Output of a DFT surrogate for materials that may not exist (not first-principles results):

Y15In3FeCu (Cmme)
functional: ML-DFT-r2SCAN
heat of formation: -0.2 eV/atom

IrRe3Os4 (P-6m2)
functional: ML-DFT-r2SCAN
heat of formation: -0.1 eV/atom

YSc3In4 (Pmma)
functional: ML-DFT-r2SCAN
heat of formation: -0.5 eV/atom

Au2Pd6NiCa (P63/mmc, hexagonal)
functional: ML-DFT-r2SCAN
heat of formation: -0.2 eV/atom

OsRhIn2Sn4O12 (R3, rhombohedral)
functional: ML-r2SCANh
heat of formation: -1.4 eV/atom

Re2CrO6 (C2/m, monoclinic)
functional: ML-r2SCAN+U
heat of formation: -1.8 eV/atom

TaCoIrCu (F-43m)
functional: ML-DFT-r2SCAN
heat of formation: -0.3 eV/atom

AuSc5O8 (C2)
functional: ML-DFT-HSE06
heat of formation: -3.2 eV/atom